Estimated by a model fitted to DFT

When cubic germanium(100) covered by cubic strontium titanate (110) is calculated with ML-estimated r2SCAN+rVV10, the work of separation W_sep is 0.98 J m-2.

When orthorhombic Bi2GeO5(100) covered by orthorhombic AlInN2(010) [wurtzite (10-10)] is calculated with ML-estimated r2SCAN+rVV10, the work of separation W_sep is 1.49 J m-2.